formula; space group; functional; largest energy harvesting figure of merit e31,f²/ε [GPa]
BaVOF4; Fdd2; ML-r2SCAN+U and HSE06; 1.57
BeZnGe2As4; I-4; ML-r²SCAN; 0.24
Be4TeO7; F-43m; ML-r²SCAN; 0.04
NbSeI; R3m; ML-r2SCAN+rVV10 and HSE06; 0.29
Mg2OsO4(TeO3); P21; ML-r²SCAN; 3.14
ZnCrTi(PO4)3; R3c; ML-r2SCAN+U and HSE06; 0.06
Ag3Cu3P2Se8; Cm; ML-r²SCAN; 0.38
LaBiV2O8; I-4m2; ML-r²SCAN; 6.02
Sn2OSe; Cm; ML-r2SCAN+rVV10 and r2SCAN; 3.52
AgInGeSe4; I-4; ML-r2SCAN+rVV10 and r2SCAN; 0.57
ZnGaAlTe3Se; P1; ML-r2SCAN+rVV10 and r2SCAN; 0.08
NaI; P63mc; ML-r2SCAN+rVV10 and r2SCAN; 2.26
BAl(PO4)2; C2; ML-r²SCAN; 1.37
Bi3InS6; R3m; ML-r2SCAN+rVV10 and r2SCAN; 7.42
ZnGa2Te3S; P1; ML-r2SCAN+rVV10 and r2SCAN; 0.10
FeAl2TeS3; Cm; ML-r2SCAN+U and HSE06; 0.72